Approximate values from a learned model for possibly hypothetical materials (not first-principles results):

According to ML-r2SCAN+rVV10, (Al0.78Y0.22)2O3 glass (remark: a learned potential made the glass) has a Young's modulus of 137 GPa.
At the ML-r2SCAN level, the a-SiO2/molybdenum oxide/a-HfO2 heterostructure (remark: a learned potential made the glass; this method failed a lab check; the HfO2 is largely crystalline) shows a threshold shift of -0.245 V.